Estimates, from a fitted model

# ML-estimated cell parameter a [nm]; ML-estimated shear modulus [GPa]; ML-estimated Young's modulus E [gigapascals]; ML-estimated Debye temperature [K]; ML-estimated thermal conductivity [W/(m K)]
F-43m HfCu4.34Ag0.66 | 0.724 62 168 303 20
CuPrP2 (No. 129) | 0.3925 48 124 333 16
Y2GdBrO4 (No. 123) | 0.4341 43 109 343 2.9
BiRbCs2Cl6 (No. 225) | 1.169 7.7 19.7 143 0.38
Pm-3m CsMgF3 | 0.4519 34 84 366 3.0
Fd-3m MnRu2O4 | 0.838 49 133 400 7.0
Sn0.95Zn0.05 (No. 225) | 0.735 16 45.9 184 38
GaGdCaO4 (No. 139) | 0.3982 63 160 457 3.7
P4/nmm NdCuSbO | 0.4043 34 85 257 11
Fe4TeP12 (No. 204) | 0.779 120 288 625 11
SnBi2I (No. 166) | 0.4352 12 32.6 125 0.76
Bi2K3Br9 (No. 164) | 0.761 6.7 17.2 132 0.33
RhRbF3 (No. 221) | 0.4321 31 79 316 4.6
Ce3As2S (No. 194) | 0.4664 43 107 263 2.7
PbLi2Tb2 (No. 127) | 0.788 25 60 215 8
Na0.05Ag0.95InO2 (No. 166) | 0.3474 33 89 292 5.6
FeTiEuBaS6 (No. 221) | 0.791 26 67 269 1.0
Fe1.7Rh0.3P (No. 189) | 0.732 90 225 432 3.2
PtLu (No. 221) | 0.3472 45 122 213 49
Pm-3m Ba0.03Sr2.97Bi1.06N0.97O0.05 | 0.5202 37 87 259 1.4
PrRbF3 (No. 221) | 0.4637 22 56 258 29
Ga4Ce3I4 (No. 217) | 0.6233 17 45.0 168 3.4
AuBa3Se4Cl (No. 140) | 0.913 17 42.7 176 0.59
VC0.8N0.2 (No. 225) | 0.4423 190 444 866 30